Machine-learning estimates, not calculations

[ML-predicted r2SCAN+rVV10] C2/m Ta2Te3(20-1) on P21/m ZrS3(001) (remark: this method failed a lab check: work of separation): interfacial work of separation = 0.2 J/m²
[ML-predicted r2SCAN+rVV10] tetragonal VNi3(101) deposited on fcc Ag(110): interfacial work of separation = 3.5 J/m²
[ML-predicted r2SCAN+rVV10] P4/nmm Ba2OTe(001) on R-3m Bi2Te2Se(0001): interfacial work of separation = 0.3 J/m²
[ML-predicted r2SCAN+rVV10] orthorhombic Fe3Al2Si4(001) deposited on trigonal PtS2(0001) (remark: this method failed a lab check: work of separation): interfacial work of separation = 1.9 J/m²
[ML-predicted r2SCAN+rVV10] I4/mmm In(001) on I4/mcm Zr2Ni(211): interfacial work of separation = 2.9 J/m²
[ML-predicted r2SCAN+rVV10] Fm-3m TaC(100) on Fd-3m TiW(100) [bcc (100)]: interfacial work of separation = 5.2 J/m²
[ML-predicted r2SCAN+rVV10] trigonal NiTe2(0001) deposited on tetragonal VNi3(001): interfacial work of separation = 2.5 J/m²
[ML-predicted r2SCAN+rVV10] cubic ScB12(111) deposited on hexagonal Mg(10-10): interfacial work of separation = 3.9 J/m²
[ML-predicted r2SCAN+rVV10] bcc W(111) deposited on orthorhombic BiTi8O7(010): interfacial work of separation = 3.3 J/m²
[ML-predicted r2SCAN+rVV10] Fd-3m ZrW2(110) on Fm-3m Rb2Te(110) (remark: this method failed a lab check: work of separation): interfacial work of separation = 1 J/m²
[ML-predicted r2SCAN+rVV10] rhombohedral PdCoO2(01-15) deposited on rhombohedral Ni3S2(10-11): interfacial work of separation = 2 J/m²
[ML-predicted r2SCAN+rVV10] cubic Ag2O(100) deposited on orthorhombic PtO2(100): interfacial work of separation = 2.3 J/m²
[ML-predicted r2SCAN+rVV10] hexagonal MoSe2(0001) deposited on rhombohedral RbErS2(0001): interfacial work of separation = 0.2 J/m²
[ML-predicted r2SCAN+rVV10] bcc V(100) deposited on tetragonal HgCdTe2(100) [zincblende (110)] (remark: this method failed a lab check: work of separation): interfacial work of separation = 2.2 J/m²
[ML-predicted r2SCAN+rVV10] c-BN(110) deposited on tetragonal K2PdCl4(201): interfacial work of separation = 0.4 J/m²
[ML-predicted r2SCAN+rVV10] orthorhombic CuTe(001) deposited on rhombohedral RbTmS2(10-14) (remark: this method failed a lab check: work of separation): interfacial work of separation = 0.3 J/m²
[ML-predicted r2SCAN+rVV10] P63/mcm Ti5Si3(10-11) on Pm-3m ErMg(110): interfacial work of separation = 2.6 J/m²
[ML-predicted r2SCAN+rVV10] Pm-3m LiTl(100) on I41/amd Mo2N(001): interfacial work of separation = 1.8 J/m²
[ML-predicted r2SCAN+rVV10] Fm-3m Co2FeAl(110) on Pmc21 ScAlN2(010) [wurtzite (10-10)] (remark: this method failed a lab check: work of separation): interfacial work of separation = 1.8 J/m²
[ML-predicted r2SCAN+rVV10] cubic ThN(100) deposited on monoclinic Pt6Si5(001): interfacial work of separation = 2.9 J/m²
[ML-predicted r2SCAN+rVV10] Cmcm YGe(001) on Fd-3m Si(100) (remark: this method failed a lab check: work of separation): interfacial work of separation = 1.9 J/m²
[ML-predicted r2SCAN+rVV10] hcp Os(10-10) deposited on L-Mg2NF(001) (remark: this method failed a lab check: work of separation): interfacial work of separation = 2 J/m²
[ML-predicted r2SCAN+rVV10] I4/mcm Pt3Ge(112) on P-4m2 Si3Ge(112) [diamond structure (110)] (remark: this method failed a lab check: work of separation): interfacial work of separation = 3.4 J/m²
[ML-predicted r2SCAN+rVV10] B2 HoRh(110) deposited on rock-salt InTe(110): interfacial work of separation = 1.8 J/m²
[ML-predicted r2SCAN+rVV10] rutile IrO2(101) deposited on rhombohedral SmSI(0001) (remark: this method failed a lab check: work of separation): interfacial work of separation = 0.4 J/m²
[ML-predicted r2SCAN+rVV10] C49-type TiSi2(111) covered by Co(0001) (remark: this method has passed no lab check, and failed one on pairs that react): interfacial work of separation = 3.9 J/m²
[ML-predicted r2SCAN+rVV10] Hf-ended HfB2(0001) covered by La(001) (remark: this method has passed no lab check, and failed one on pairs that react): interfacial work of separation = 2.6 J/m²
[ML-predicted r2SCAN+rVV10] InTaO4(010) covered by CuPd(110) (remark: this method failed a lab check: a work of adhesion's change between two substrates): interfacial work of separation = 1.5 J/m²
[ML-predicted r2SCAN+rVV10] tetragonal SrGa4(112) deposited on orthorhombic Sr3P4(100) (remark: this method failed a lab check: work of separation): interfacial work of separation = 1 J/m²
[ML-predicted r2SCAN+rVV10] δ-Ni2Si(100) deposited on tetragonal HfO2(001) (remark: this method failed a lab check: work of separation): interfacial work of separation = 1.6 J/m²
[ML-predicted r2SCAN+rVV10] P6322 Ni3N(11-21) on Fm-3m Pt(100): interfacial work of separation = 4 J/m²
[ML-predicted r2SCAN+rVV10] C15 NdPt2(111) deposited on hexagonal LaZn5(0001): interfacial work of separation = 3.3 J/m²